1. non-crystalline Ge0.58Nb0.28Si0.14O2.14: ML-r2SCAN with HSE06's shift (remark: a learned potential made the glass; this method failed a lab check) predicted Tauc gap 4.83 eV
2. Fe1 Ga1 La3 S7 (P63): ML-r2SCAN and HSE06 high-frequency dielectric constant 6.13
3. In1 O4 Sb1 (I41md): ML-DFT (r2SCAN) compression modulus 191 GPa
4. As3 Be2 Sb1 Sn2 (C2), Sb vacancy (VSb): ML-DD-RSH-CAM (remark: further charges may be stable) (1+/0) CTL above the VBM 0.23 eV
5. Ca3 Ga2 O6 (I4/mmm): ML-r2SCAN+U average electron effective mass 0.43 m0
6. non-crystalline Mg0.5Si0.22Al0.21Sc0.07O1.36: ML-hybrid DFT (HSE06) (remark: a learned potential made the glass) predicted electronic gap counting tail states 5.15 eV
7. non-crystalline Al0.68Ta0.19Bi0.13O1.69: ML-r2SCAN with HSE06's shift (remark: a learned potential made the glass; this method failed a lab check) predicted Tauc gap 4.60 eV
8. Cr4Pt2FCl (P4/mmm): ML-DFT (PBEsol) E_form -0.38 eV/atom
9. YCu2 on β-Ga2O3(100): ML-DFT (r2SCAN) interfacial energy σ -3.53 J/m^2
10. Cs1 H2 O4 P1(1 1 0) (Fdd2): ML-r2SCAN+rVV10 surface energy σ 0.33 J/m^2
11. O14 Sr1 Ta8 (Pbam): ML-DFT (r2SCAN) average electron effective mass 1.40 m0
12. MnS2 (R3m): ML-hybrid DFT (HSE06) predicted bandgap energy 0.89 eV
13. PdSi (Immm): ML-DFT (r2SCAN) electrical resistivity at 300 K 15.0 μΩ cm
14. non-crystalline Te0.62Sb0.19Se0.19: ML-r2SCAN+rVV10 (remark: a learned potential made the glass) ΔEf 0.02 eV/atom
15. Ni(111)–ML PdSe2 interface: ML-r2SCAN+rVV10 with HSE06 band edges (remark: this method failed a lab check) n-SBH 1.03 eV
16. non-crystalline P0.56Te0.4In0.04: ML-r2SCAN+rVV10 (remark: a learned potential made the glass) Young modulus 24.4 GPa
17. Ag1 Cu1 Hg1 S4 Si1 (I-4), Ga incorporated on the Si sublattice (GaSi): ML-r2SCAN with HSE06 band edges (remark: further charges may be stable) (0/1-) CTL above the VBM 0.09 eV
18. Mn5 Ni2 O21 Sr9 (C2): ML-hybrid DFT (HSE06) predicted bandgap energy 3.52 eV
19. Ag1 Mo1 O8 S2 (C2/m): ML-r2SCAN+U (remark: without LO-TO splitting) highest Γ-point phonon frequency 1281 cm⁻¹
20. non-crystalline Te0.87Si0.06Ge0.04Sb0.03: ML-hybrid DFT (HSE06) (remark: a learned potential made the glass) predicted bandgap energy with band tails omitted 1.22 eV
21. As16 Ca1 Nb1 Ti7 Y7(1 1 0) (Cmm2): ML-DFT (r2SCAN) work function Φ 3.69 eV
22. In1 Pt2 Sn1(10-12) (P63/mmc): ML-DFT (r2SCAN) work function Φ 4.56 eV
23. film of TbMg(110) (Pm-3m) on GeTe(11-20) (R3m): ML-r2SCAN+rVV10 with HSE06 band edges (remark: this method failed a lab check; 4f levels left out) n-SBH 0.44 eV
24. MgB2–Si(001) interface, with segregated C: ML-r2SCAN with HSE06 band edges (remark: this method failed a lab check) n-SBH 0.46 eV
25. amorphous Hf62C20Bi18 oxide: ML-r2SCAN+rVV10 (remark: a learned potential made the glass) mass per unit volume 8.24 g/cm^3
26. Cd3Si2SnP6 (Fd-3): ML-r2SCANh high-frequency dielectric constant 10.3
27. La3 Lu1 N4 (Pmn21): ML-DFT (r2SCAN) E_form -1.56 eV/atom
28. H3 O9 P7 (P-1), H vacancy (VH): ML-r2SCAN with HSE06 band edges (remark: further charges may be stable) (0/1-) CTL above the VBM 2.91 eV
29. Bi7 Nb3 O18 (P1): ML-DD-r2SCANH with spin-orbit coupling predicted bandgap energy 3.55 eV
30. TiB–GaN(10-10) interface: ML-DFT (r2SCAN) interfacial energy σ 0.84 J/m^2
31. Hf1 Sc3 Se8 Tl3 (R-3m): ML-DFT (r2SCAN) average electron effective mass 0.78 m0
32. Mg2Au–AlGaN2(10-10) interface: ML-r2SCAN with HSE06 band edges (remark: this method failed a lab check) n-SBH 2.11 eV